Predictions of a model fitted to DFT for possibly hypothetical materials (not calculations).

Calculations on Ti5Al3Sn2Bi2 in P63/mmc with ML-r2SCAN yield an imaginary part of the interband dielectric function at 1.5 eV of 24.

Calculations on ordered Zn2Si4NiSb0.125P0.875 in P21 with ML-r2SCAN+U yield a largest sphere-integrated spin magnetisation of 0.6 Bohr magnetons.

With ML-r2SCAN, we obtain for GaNRhTi2 in P4/mmm an imaginary part of the interband dielectric function at 0.75 eV of 37.

With ML-r2SCAN+rVV10, we obtain for LaScAl6 in P-6m2 a Young's modulus E of 115 GPa.

With ML-r2SCAN+rVV10, we obtain for AmCdCsTe3 in Cmcm a single-crystal elastic constant C44 of 9 GPa.

Calculations on CsW2O6F in C2 with ML-HSE06 yield an estimated minimum direct band gap with spin-orbit coupling of 4.2 eV.

Calculations on V5Sb3 in I4/mcm with ML-r2SCAN yield an electronic density of states at the Fermi level N(EF) of 0.54 per eV per atom.

With ML-HSE06 + spin-orbit coupling, we obtain for the GaAs0.375Sb0.625/In0.25Al0.6875Ga0.0625As interface, pseudomorphic on GaAs(110) an estimated band gap of GaAs0.375Sb0.625 of 0.55 eV.